C7H9N [I4/mcm]; ML-r²SCAN+rVV10; formation enthalpy: -0.04 eV per atom
Cs₂GeHgO₄ [I4̄2m]; ML-DD-r²SCANH with spin-orbit coupling; predicted band gap: 4.54 eV
Ge₂YZr [P2₁/m]; ML-r²SCAN+rVV10; predicted band gap: 0.00 eV
trilithium phosphate (Li₃PO₄) [P2/c]; ML-r²SCAN; static εr: 5.76
cesium pertechnetate (CsTcO₄) [I4₁/a], (110)-oriented surface; ML-r²SCAN; surface energy: 0.16 J m-2
hexagonal CrSb(101̄0)/hexagonal BN(0001), coincidence cell 2; ML-r²SCAN+rVV10 (remark: this method failed a lab check); ideal work of separation (W_sep): 0.26 J m-2
YPu7SiSeO16 [P-1], F on O's site, in the growth that favours it most; ML-r²SCAN with HSE06 band edges (remark: further charges may be stable); defect formation energy E^f for a mid-gap Fermi level: -0.05 eV
B₅C₇Mo₃Ti₁₂ [Pmmn]; ML-r²SCAN; predicted band gap: 0.00 eV
Ba(110) on MgGa2O4(001) (spinel structure); ML-r²SCAN+rVV10 with HSE06 band edges; n-type Schottky barrier: 0.24 eV
Co2NiSi [F-43m]; ML-r²SCAN; B0: 219 GPa
GaS monolayer contacted by Al(100); ML-r²SCAN+rVV10; Wad (unrelaxed): 0.27 J m-2
Cd₅F₃S₉Sc₃Sn [Cm]; ML-r²SCAN; predicted band gap: 1.60 eV